Surrogate-model predictions

Within estimated hybrid DFT (HSE06), a W_Sn-Fe_i pair in rutile tin dioxide [P42/mnm] is found to have a binding energy (neutral pair from neutral constituents, positive if bound) of 0.45 eV.
A P_N-Sn_Ga pair in hexagonal gallium nitride was studied in ML-predicted hybrid DFT (HSE06), where its binding energy (P_N^{×} + Sn_Ga^{•} -> (P_N-Sn_Ga)^{•}, positive if bound) equals -0.06 eV.
A Mg_Si-C_i pair in beta-silicon nitride was studied in ML-predicted hybrid DFT (HSE06), where its binding energy (Fermi energy at mid-gap, positive if bound) equals 1.23 eV.
Fe on Hf's site next to interstitial Na in HfZrO4 [Pc] (an ordered alloy) was studied in ML-predicted hybrid DFT (HSE06), where its binding energy (neutral pair from neutral constituents, positive if bound) equals 4.85 eV.
Within estimated hybrid DFT (HSE06), Ca on In's site next to Ti on In's site in bixbyite In2O3 [Ia-3] is found to have a binding energy (Ca_In′ + Ti_In^{•} -> (Ca_In-Ti_In)^{×}, positive if bound) of 0.57 eV.
Within estimated hybrid DFT (HSE06), a C_i-Ni_i pair in diamond cubic silicon [Fd-3m] is found to have a binding energy (C_i′ + Ni_i^{×} -> (C_i-Ni_i)′, positive if bound) of 0.92 eV.
Within ML-predicted hybrid DFT (HSE06), an Al_Ga-N_i pair in CuAu-I ordered In0.5Ga0.5As [P-4m2] (ordered arrangement of the alloy atoms) is found to have a binding energy (Al_Ga^{×} + N_i^{×} -> (Al_Ga-N_i)^{×}, positive if bound) of 0.35 eV.
Within ML-estimated hybrid DFT (HSE06), a F_P-Si_Ga pair in zinc-blende gallium phosphide is found to have a binding energy (F_P^{••} + Si_Ga^{•} -> (F_P-Si_Ga)^{•••}, positive if bound) of -0.52 eV.
A Te_O-Y_La pair in hexagonal lanthanum oxide was studied in surrogate hybrid DFT (HSE06), where its binding energy (neutral pair from neutral constituents, positive if bound) equals 0.55 eV.
An In_Zr-Mg_Zr pair in monoclinic zirconia [P21/c] was studied in surrogate hybrid DFT (HSE06), where its binding energy (neutral pair from neutral constituents, positive if bound) equals 0.89 eV.
A Ga_Se-Re_Zn pair in sphalerite zinc selenide was studied in ML-hybrid DFT (HSE06), where its binding energy (Ga_Se′ + Re_Zn^{•} -> (Ga_Se-Re_Zn)^{×}, positive if bound) equals 1.21 eV.
F on C's site next to Mg on Si's site in 4H-SiC [P63mc] was studied in ML-estimated hybrid DFT (HSE06), where its binding energy (neutral pair from neutral constituents, positive if bound) equals 5.74 eV.
An As_O-Ta_Hf pair in monoclinic hafnium oxide was studied in estimated hybrid DFT (HSE06), where its binding energy (As_O^{•••} + Ta_Hf^{•} -> (As_O-Ta_Hf)^{••••}, positive if bound) equals -0.36 eV.
A Li_Ti-Ta_Ti pair in rutile (titanium dioxide) was studied in ML-predicted hybrid DFT (HSE06), where its binding energy (Li_Ti′ + Ta_Ti^{•} -> (Li_Ti-Ta_Ti)^{×}, positive if bound) equals 0.15 eV.
Within ML-predicted hybrid DFT (HSE06), Na on Cu's site next to Y on Cu's site in Cu2O [Pn-3m] is found to have a binding energy (Na_Cu^{×} + Y_Cu^{••} -> (Na_Cu-Y_Cu)^{••}, positive if bound) of 0.23 eV.
An As_N-N_i pair in wurtzite aluminum nitride [P63mc] was studied in ML-hybrid DFT (HSE06), where its binding energy (Fermi energy at mid-gap, positive if bound) equals 0.53 eV.
Within ML-predicted hybrid DFT (HSE06), Al on Zn's site next to O on Te's site in ZnTe [F-43m] is found to have a binding energy (Al_Zn^{•} + O_Te^{×} + 2 e⁻ -> (Al_Zn-O_Te)′, positive if bound) of 0.41 eV.
An Ag_Ga-Hf_Ga pair in monoclinic gallium oxide was studied in estimated hybrid DFT (HSE06), where its binding energy (Ag_Ga^{•} + Hf_Ga^{•} -> (Ag_Ga-Hf_Ga)^{••}, positive if bound) equals -0.2 eV.
A Br_Te-Br_Te pair in sphalerite-type cadmium telluride was studied in surrogate hybrid DFT (HSE06), where its binding energy (Fermi energy at mid-gap, positive if bound) equals -0.14 eV.
Within ML-hybrid DFT (HSE06), a Fe_B-Fe_i pair in h-boron nitride [P63/mmc] is found to have a binding energy (Fe_B′ + Fe_i^{×} -> (Fe_B-Fe_i)′, positive if bound) of 1.41 eV.
Within ML-predicted hybrid DFT (HSE06), a Be_Al-Be_Al pair in θ-alumina [C2/m] is found to have a binding energy (Fermi energy at the valence band edge, positive if bound) of 0.26 eV.
Cl on O's site next to interstitial Ni in wurtzite ZnO [P63mc] was studied in ML-predicted hybrid DFT (HSE06), where its binding energy (Cl_O^{•} + Ni_i^{×} -> (Cl_O-Ni_i)^{•}, positive if bound) equals -0.01 eV.
Within surrogate hybrid DFT (HSE06), a B_In-W_Zn pair in monoclinic IGZO [P2/m] (ordered arrangement of the alloy atoms) is found to have a binding energy (Fermi energy at mid-gap, positive if bound) of 0.55 eV.
Within surrogate hybrid DFT (HSE06), a Se_As-Co_i pair in zinc-blende gallium arsenide is found to have a binding energy (Se_As^{•} + Co_i^{•} -> (Se_As-Co_i)^{••}, positive if bound) of -0.38 eV.
Within ML-predicted hybrid DFT (HSE06), a Nb_W-Zn_W pair in 2H-tungsten diselenide is found to have a binding energy (Fermi energy at the valence band edge, positive if bound) of 0.39 eV.
Within surrogate hybrid DFT (HSE06), an I_Ge-Li_i pair in diamond-cubic germanium [Fd-3m] is found to have a binding energy (I_Ge^{•} + Li_i^{•} + 2 e⁻ -> (I_Ge-Li_i)^{×}, positive if bound) of 0.49 eV.
A C_O-Zn_Be pair in wurtzite beryllium oxide [P63mc] was studied in ML-hybrid DFT (HSE06), where its binding energy (C_O^{•••} + Zn_Be^{×} -> (C_O-Zn_Be)^{•••}, positive if bound) equals 1.14 eV.
Within estimated hybrid DFT (HSE06), interstitial Ni next to interstitial vanadium (V, which isn't a vacancy) in MgO [Fm-3m] is found to have a binding energy (Fermi energy at the valence band edge, positive if bound) of -2.44 eV.
C on O's site next to Ta on Si's site in ZrSiO4 [I41/amd] was studied in ML-estimated hybrid DFT (HSE06), where its binding energy (C_O′ + Ta_Si^{•} -> (C_O-Ta_Si)^{×}, positive if bound) equals 1.19 eV.
Within surrogate hybrid DFT (HSE06), a Si_Al-F_i pair in zinc-blende aluminum arsenide is found to have a binding energy (Si_Al^{•} + F_i^{•} -> (Si_Al-F_i)^{••}, positive if bound) of -0.28 eV.
Within ML-estimated hybrid DFT (HSE06), an O_C-Te_C pair in cubic carbon [Fd-3m] is found to have a binding energy (O_C^{×} + Te_C^{•} -> (O_C-Te_C)^{•}, positive if bound) of 4.87 eV.
A Na_i-Si_i pair in low quartz (silica) was studied in ML-estimated hybrid DFT (HSE06), where its binding energy (Na_i^{•} + Si_i^{••} -> (Na_i-Si_i)^{•••}, positive if bound) equals -1.74 eV.